Estimates from a network trained on simulations for known or invented materials (not first-principles results).

ML-DFT-r2SCAN run on rhombohedral RhPt8Ag6Mn3Sr8 [R3m, rhombohedral] finished: resistivity times mean free path along worst axis = 45.7 ×10⁻¹⁶ Ω m²